ML-r2SCAN+rVV10 and r2SCAN gives Ag₂CaP₂Sr (No. 164) a strongest infrared line wavenumber of 216 cm^-1.
ML-DFT-r2SCAN predicts that AlTaO4 (C2/m) has a strongest infrared line wavenumber of 569 cm^-1.
ML-DFT-r2SCAN predicts that O₁₂PbRh₂Se₄ (No. 10) has a strongest infrared line wavenumber of 672 cm^-1.
ML-DFT-r2SCAN predicts that Au₄Ge₄In₄Se₃Te₉ (No. 148) has a strongest infrared line wavenumber of 158 cm^-1.
ML-r2SCAN+U and HSE06 gives Fe₄Mn₃O₂₄Pt₆ (No. 2) a strongest infrared line wavenumber of 566 cm^-1.
ML-DFT-r2SCAN predicts that Ca2AgSbO6 (I4/m) has a strongest infrared line wavenumber of 522 cm^-1.
ML-DFT-r2SCAN predicts that PbZr(AsO4)2 (C2/m) has a strongest infrared line wavenumber of 770 cm^-1.
ML-r2SCAN+rVV10 and r2SCAN gives AgTlSeS (I212121) a strongest infrared line wavenumber of 249 cm^-1.
ML-r2SCAN and HSE06 predicts that Au₆Br₃C₆Cs₂KNi₃ (No. 156) has a strongest infrared line wavenumber of 729 cm^-1.
ML-DFT-r2SCAN gives GaInLi₂S₄ (No. 33) a strongest infrared line wavenumber of 336 cm^-1.
ML-r2SCAN+U and HSE06 predicts that AlCrGa₂O₆ (No. 148) has a strongest infrared line wavenumber of 489 cm^-1.
ML-DFT-r2SCAN gives Mg₃O₁₂SrTi₄ (No. 6) a strongest infrared line wavenumber of 163 cm^-1.
ML-r2SCAN+rVV10 and r2SCAN gives FrGaS₂ (No. 166) a strongest infrared line wavenumber of 254 cm^-1.
ML-PBEsol+U gives AgF₃Li (No. 62) a strongest infrared line wavenumber of 393 cm^-1.
ML-DFT-r2SCAN gives As₂O₁₅Sr₄Ta₂Zn (No. 87) a strongest infrared line wavenumber of 396 cm^-1.
ML-DFT-r2SCAN gives BeCN2 (P21/c) a strongest infrared line wavenumber of 2284 cm^-1.
ML-DFT-r2SCAN gives RbZrIO6 (P312) a strongest infrared line wavenumber of 497 cm^-1.
ML-r2SCAN+rVV10 and r2SCAN gives O₄P₂Sr (No. 129) a strongest infrared line wavenumber of 867 cm^-1.
ML-DFT-r2SCAN predicts that Ag₂GeS₂Se₂Zn (No. 5) has a strongest infrared line wavenumber of 343 cm^-1.
ML-DFT-r2SCAN predicts that Ca₃O₉Si₂Sn (No. 2) has a strongest infrared line wavenumber of 905 cm^-1.
ML-r2SCAN+U+rVV10 and HSE06 predicts that Cl₆GeU (No. 148) has a strongest infrared line wavenumber of 211 cm^-1.
ML-DFT-r2SCAN gives Y3CoO6 (P-1) a strongest infrared line wavenumber of 378 cm^-1.
ML-r2SCAN+U and HSE06 gives Ba₂FeO₂₄P₆Ti₃ (No. 1) a strongest infrared line wavenumber of 963 cm^-1.
ML-DFT-r2SCAN predicts that Gd₂MoO₈Ti (No. 82) has a strongest infrared line wavenumber of 707 cm^-1.